Estimated by a model fitted to DFT

Compound & Space group & System & Theory & Remark & Result \\
\hline
zinc-blende InP & F-43m & As on In's site next to O on P's site & ML-predicted HSE06 & - & binding energy (positive if they attract) (Fermi level at mid-gap) 1 eV \\
Y3Al5O12 & Ia-3d & Co migration by the interstitial mechanism, garnet, charge +1 & estimated HSE06 & - & migration barrier 0.73 eV \\
corundum (aluminum(III) oxide) & - & nearest-neighbor Ta_{Al}–Li_{Al} pair & ML-HSE06 & - & binding energy (positive if they attract) (Li_Al(0) + Ta_Al(+2) → Li_Al–Ta_Al(+2)) 0.7 eV \\
fluorite-type calcium difluoride & - & Au hopping between interstitial positions, +1 charge state & surrogate r2SCAN & - & migration barrier 1.22 eV \\
monoclinic hafnium(IV) oxide & P2_1/c, no. 14 & nearest-neighbor P_{Hf}–C_{O} pair & estimated HSE06 & - & binding energy (positive if they attract) (between neutral defects) 3.72 eV \\
ceria (ceric oxide) & - & nearest-neighbor Re_{Ce}–Na_{Ce} pair & estimated HSE06 & - & binding energy (positive if they attract) (between neutral defects) 6.18 eV \\
TiO2 & I41/amd & Hf migration by the interstitial mechanism, anatase, charge +2 & estimated HSE06 & - & migration barrier 1.82 eV \\
alpha-quartz silicon(IV) oxide & - & nearest-neighbor Mg_{Si}–Ba_{Si} pair & ML-predicted HSE06 & - & binding energy (positive if they attract) (Ba_Si(0) + Mg_Si(0) → Ba_Si–Mg_Si(0)) 4.37 eV \\
zircon-type hafnium(IV) silicate & - & nearest-neighbor C_{i}–Re_{Hf} pair & ML-predicted HSE06 & shallow levels aren't counted & transition level below conduction band (+4/+3) 5.17 eV \\
rhombohedral LaAlO3 & R-3c & Nb on La's site next to Sb on Al's site & ML-estimated HSE06 & shallow levels aren't counted & transition level above valence band (+1/0) 4.03 eV \\
cubic diamond (carbon) & - & nearest-neighbor Si_{C}–B_{C} pair & ML-HSE06 & - & binding energy (positive if they attract) (B_C(-1) + Si_C(0) → B_C–Si_C(-1)) -1.37 eV \\
cubic diindium trioxide & - & nearest-neighbor Be_{i}–Be_{In} pair & estimated HSE06 & - & binding energy (positive if they attract) (Be_In(-1) + Be_i(+2) → Be_In–Be_i(+1)) 1.78 eV \\
zinc-blende AlAs & F-43m & Ga on Al's site next to P on Al's site & ML-estimated HSE06 & shallow levels aren't counted & transition level above valence band (+2/+1) 1.13 eV \\
indium gallium zinc oxide & P2/m, no. 10 & nearest-neighbor Zr_{Ga}–W_{Zn} pair, ordered alloy & estimated HSE06 & shallow levels aren't counted & transition level above valence band (+2/+1) 2.89 eV \\
zinc blende SiGe & F-43m, no. 216 & nearest-neighbor O_{i}–Cd_{Ge} pair, ordered alloy & ML-HSE06 & - & binding energy (positive if they attract) (between neutral defects) 0.54 eV \\
magnesium monoxide & Fm-3m, no. 225 & nearest-neighbor Be_{i}–Ga_{O} pair & surrogate HSE06 & - & binding energy (positive if they attract) (Ga_O(-1) + Be_i(+2) → Ga_O–Be_i(+1)) 2.02 eV \\
diamond cubic elemental silicon & Fd-3m, no. 227 & nearest-neighbor Na_{i}–Na_{i} pair & ML-estimated HSE06 & shallow levels aren't counted & transition level below conduction band (+2/0) 0.16 eV \\
zinc blende boron nitride & - & interstitial vanadium atom complexed with Ni substituting for B & ML-HSE06 & shallow levels aren't counted & transition level above valence band (-1/-2) 4.9 eV \\
wurtzite zinc monoxide & - & nearest-neighbor Mn_{i}–Va_{Zn} pair & ML-estimated HSE06 & - & binding energy (positive if they attract) (Fermi level at mid-gap) 4.4 eV \\
alpha-quartz GeO2 & P3121 & Be on Ge's site next to Ti on Ge's site & ML-predicted HSE06 & - & binding energy (positive if they attract) (Fermi level at the host's own trapped hole's level) 0.67 eV \\
HfZrO4 & Pc & Ga on Zr's site next to interstitial H, an ordered alloy & ML-predicted HSE06 & shallow levels aren't counted & transition level above valence band (+1/0) 0.58 eV \\
4H-carborundum & P6_3mc, no. 186 & nearest-neighbor Se_{C}–P_{Si} pair & estimated HSE06 & - & binding energy (positive if they attract) (P_Si(+1) + Se_C(0) + 2 e⁻ → P_Si–Se_C(-1)) 1.02 eV \\
GaN & P63mc & Ru migration by the interstitial mechanism, wurtzite, charge +4 & ML-r2SCAN & - & migration barrier 1.94 eV \\
fcc nickel & - & Ni-vacancy-assisted migration of Ni-site Te & ML-r2SCAN & - & migration barrier 1.39 eV \\
cubic zinc monoselenide & - & nearest-neighbor Ni_{i}–Nb_{Zn} pair & estimated HSE06 & - & binding energy (positive if they attract) (between neutral defects) 0.31 eV \\
cubic yttrium sesquioxide & Ia-3, no. 206 & nearest-neighbor Mn_{i}–Va_{O} pair & ML-estimated HSE06 & - & binding energy (positive if they attract) (v_O(+2) + Mn_i(+2) → v_O–Mn_i(+4)) -0.89 eV \\
Cu2O & Pn-3m & Sc on Cu's site next to interstitial H & ML-HSE06 & - & binding energy (positive if they attract) (Fermi level at the conduction band's bottom) 0.15 eV \\
CuAu-I ordered InGaAs2 & - & nearest-neighbor Li_{In}–B_{Ga} pair, ordered alloy & estimated HSE06 & - & binding energy (positive if they attract) (Fermi level at the conduction band's bottom) -0.05 eV \\
zircon (ZrSiO4) & - & nearest-neighbor Va_{O}–Ta_{Zr} pair & ML-predicted HSE06 & - & binding energy (positive if they attract) (between neutral defects) 0.69 eV \\
SnO & P4/nmm & Si migration by the interstitial mechanism, tetragonal, charge +4 & surrogate r2SCAN & - & migration barrier 1.39 eV \\
α-germanium & - & nearest-neighbor Te_{Ge}–Be_{Ge} pair & ML-HSE06 & - & binding energy (positive if they attract) (Be_Ge(-2) + Te_Ge(+2) → Be_Ge–Te_Ge(0)) 1.35 eV \\
monoclinic ZrO2 & P21/c & In on Zr's site next to interstitial Mn & ML-predicted HSE06 & - & binding energy (positive if they attract) (In_Zr(-1) + Mn_i(+2) → In_Zr–Mn_i(+1)) 0.77 eV \\